- Nb3Zn3Ga intermetallic (Imm2, no. 44): ML-r2SCAN longitudinal sound speed 5.87 km/s
- zirconium cobalt gallium germanide Zr4Co8Ga3Ge (P-6, no. 174): ML-r2SCAN longitudinal sound speed 5.54 km/s
- IrAu2Ga5 (I4/mmm): ML-r2SCAN longitudinal sound speed 3.73 km/s
- Sr3La3Cu2IrRh2Au (Amm2, no. 38): ML-r2SCAN longitudinal sound speed 3.35 km/s
- tantalum nickel germanide Ta6Ni16Ge7 (Fm-3m, no. 225): ML-r2SCAN longitudinal sound speed 5.63 km/s
- titanium zirconium germanide TiZrGe2 (P-6m2, no. 187): ML-r2SCAN longitudinal sound speed 5.73 km/s
- Ti2ZnCoHg4Ir5 (Imm2, no. 44): ML-r2SCAN longitudinal sound speed 3.74 km/s
- Na7CaY2B15O30 (R32): ML-r2SCAN longitudinal sound speed 5.82 km/s